Estimates, from a fitted model

# ML-estimated band gap energy [eV]; ML-estimated atomic volume [Å³ per atom]; ML-estimated room-temperature thermal conductivity [W m⁻¹ K⁻¹]; ML-estimated static relative permittivity; ML-estimated bulk modulus B [GPa]
Ba0.9Mg0.1F4 (P2_1/m, monoclinic), 3.77 15.24 1.30 7.8 35.1
RbSmSiSe4, 2.60 29.3 0.85 11 23.4
Hg4CdGaYTe8, 0.77 31.8 0.478 18 35.0
OsS0.94Se1.06 (Pa-3, cubic), 1.51 16.15 13.0 19 195
Cs2Hg2.4Zn0.6Te4 (Ibam, orthorhombic), 1.76 37.0 0.306 12 19.5
NaLaGeS4, 3.28 24.3 1.28 12 32.8
Mo0.85Si0.15S0.28Se1.72, 1.26 20.4 7.1 13 53
Sb0.028Bi0.012S0.06Pb0.98Se0.98, 0.27 28.6 1.13 260 51
Rb2Au(IO3)5, 2.64 16.79 0.89 9 26.5
Ba3As2, 0.85 36.7 0.89 23 33.5
Mo0.88As0.12Se2, 1.32 20.7 11.2 14 45.2
Al1.73Ga0.27O3, 8.05 8.80 11.4 10 240
Be3P2, 1.56 12.79 19.6 11 98
Pb0.71Sr0.29Se, 1.08 29.2 0.90 70 47.9
AgGa0.61In0.39Te2, 1.15 30.9 1.14 11 38.1
LiIn(BrO3)4, 4.89 15.01 1.34 9 24.4